These calculated values have been blurred a little, so none is exact

* m-hafnium(IV) oxide, C at the O position complexed with Ta at the Hf position: approximate HSE06 (remark: at or just beyond a band edge in HSE06) (2-/3-) level relative to the valence band maximum 6.24 eV